Machine-learning estimates, not calculations

ML-estimated r²SCAN+rVV10 run on fcc Pt(100)/cubic Li2Te(110) interface (remark: this method failed a lab check: work of separation) finished: work of separation W_sep = 1.92 J m-2
ML-estimated r²SCAN+rVV10 run on Cmcm VB(010) on Pm-3m YPd3(111) finished: work of separation W_sep = 3.59 J m-2
ML-estimated r²SCAN+rVV10 run on CaCu5-type YCo5(10-10)/cubic Cu3Au(100) interface finished: work of separation W_sep = 3.64 J m-2
ML-estimated r²SCAN+rVV10 run on α-Ta(110)/orthorhombic FeP2(010) interface (remark: this method failed a lab check: work of separation) finished: work of separation W_sep = 4.21 J m-2
ML-estimated r²SCAN+rVV10 run on monoclinic Ir4Si5(100)/orthorhombic PtSi(100) interface finished: work of separation W_sep = 3.52 J m-2
ML-estimated r²SCAN+rVV10 run on Sc(0001) on B-ended TaB2(0001) (aluminium diboride structure) (remark: this method has passed no lab check, and failed one on pairs that react) finished: work of separation W_sep = 5.28 J m-2
ML-estimated r²SCAN+rVV10 run on cementite-type Cr3C(010)/rhombohedral LaAlO3(10-11) interface (remark: this method failed a lab check: work of separation) finished: work of separation W_sep = 2.07 J m-2
ML-estimated r²SCAN+rVV10 run on I4/mmm Pa(110) on Fd-3m ZrMo2(110) finished: work of separation W_sep = 4.21 J m-2
ML-estimated r²SCAN+rVV10 run on Pt(001) on LaInO3(100) (orthorhombic perovskite structure) (remark: this method failed a lab check: a work of adhesion's change between two substrates) finished: work of separation W_sep = 1.89 J m-2
ML-estimated r²SCAN+rVV10 run on cubic NdSe(100)/rhombohedral RbSmO2(10-11) interface (remark: this method failed a lab check: work of separation) finished: work of separation W_sep = 0.68 J m-2
ML-estimated r²SCAN+rVV10 run on zircon-type CaCrO4(110)/cubic HfO2(111) interface finished: work of separation W_sep = 0.91 J m-2
ML-estimated r²SCAN+rVV10 run on Rh(111) on TiSi-ended Ti5Si3(0001) (Mn5Si3 structure) (remark: this method has passed no lab check, and failed one on pairs that react) finished: work of separation W_sep = 5.4 J m-2
ML-estimated r²SCAN+rVV10 run on orthorhombic W2C(101)/half-Heusler LiAlSi(110) interface (remark: this method failed a lab check: work of separation) finished: work of separation W_sep = 3.09 J m-2
ML-estimated r²SCAN+rVV10 run on La(001) on AlF3(10−10) (rhombohedral trifluoride structure) (remark: this method failed a lab check: a work of adhesion's change between two substrates) finished: work of separation W_sep = 1.35 J m-2
ML-estimated r²SCAN+rVV10 run on P-6m2 MoP(10-10) on I-42d AgInTe2(001) (remark: this method failed a lab check: work of separation) finished: work of separation W_sep = 0.99 J m-2
ML-estimated r²SCAN+rVV10 run on tetragonal YB4(100)/NaCl-type HoAs(100) interface finished: work of separation W_sep = 1.49 J m-2
ML-estimated r²SCAN+rVV10 run on cubic NdB6(111)/orthorhombic Pd2B(101) interface finished: work of separation W_sep = 2.17 J m-2
ML-estimated r²SCAN+rVV10 run on tetragonal Ta4N5(001)/rock-salt TbN(100) interface (remark: this method failed a lab check: work of separation) finished: work of separation W_sep = 3.15 J m-2
ML-estimated r²SCAN+rVV10 run on Fd-3m ZrW2(100) on Pm-3m Cu3Au(100) finished: work of separation W_sep = 4.45 J m-2
ML-estimated r²SCAN+rVV10 run on cubic PbTiO3(110)/rhombohedral RbIO3(11-20) interface finished: work of separation W_sep = 0.88 J m-2
ML-estimated r²SCAN+rVV10 run on R32 Ni3S2(01-12) on R-3m La2GeI2(0001) (remark: this method failed a lab check: work of separation) finished: work of separation W_sep = 0.66 J m-2
ML-estimated r²SCAN+rVV10 run on cubic BaZrO3(110)/cubic ZnAl2O4(110) interface finished: work of separation W_sep = 2.9 J m-2
ML-estimated r²SCAN+rVV10 run on cubic KMgF3(100)/cubic ZnS(100) interface finished: work of separation W_sep = 0.69 J m-2
ML-estimated r²SCAN+rVV10 run on hexagonal LaZn5(10-10)/α-Al(100) interface finished: work of separation W_sep = 2.47 J m-2